Learned estimates of DFT results for known or invented materials (not calculations):

With ML-r²SCAN, we obtain for UCaBa₉As₁₄ (Fdd2) a r2SCAN high-frequency relative permittivity of 9.5.
Calculations on 2H-TaNaS₂ with ML-r²SCAN yield a r2SCAN high-frequency relative permittivity of 10.2.
With ML-r²SCAN, we obtain for BaCaSi2O6 (Imm2) a high-frequency dielectric constant ε∞ of 2.81.
Calculations on CuGdO₃ (R3̄c) with ML-HSE06 yield a high-frequency dielectric constant ε∞ of 9.5.
With ML-HSE06, we obtain for Be₂CdTe₃ (Cc) a high-frequency dielectric constant ε∞ of 7.03.
With ML-r²SCAN and r²SCAN+rVV10, we obtain for Ca₄O₂F₆ (Cmmm) a high-frequency dielectric constant ε∞ of 2.35.
With ML-HSE06, we obtain for ZnRaO₂ (P3₁21) a high-frequency dielectric constant ε∞ of 3.70.
Calculations on InCu₁₆La₁₅O₄₈ (R3) with ML-HSE06 yield a high-frequency dielectric constant ε∞ of 9.7.
With ML-r²SCAN, we obtain for ZrCdBr₆ (R3̄) a r2SCAN high-frequency relative permittivity of 4.31.
With ML-r²SCAN, we obtain for La₃As₅O₁₂ (P1) a high-frequency dielectric constant ε∞ of 3.83.
With ML-HSE06, we obtain for Zn₉Al₂La₄As₃P₉ (P2₁/c) a high-frequency dielectric constant ε∞ of 11.4.
With ML-r²SCAN, we obtain for Al₁₂BaO₁₉ (P6₃mc) a high-frequency dielectric constant ε∞ of 3.14.
With ML-r²SCAN, we obtain for YS₂H (P2₁/m) a r2SCAN high-frequency relative permittivity of 5.11.
With ML-r²SCAN, we obtain for YNaS₂ (R3̄m) a high-frequency dielectric constant ε∞ of 4.74.
Calculations on AgPH2Se2 (C2/m) with ML-r²SCAN yield a r2SCAN high-frequency relative permittivity of 5.61.
Calculations on Zr₂SrBaSeS₅ (Pmc2₁) with ML-r²SCAN yield a r2SCAN high-frequency relative permittivity of 7.82.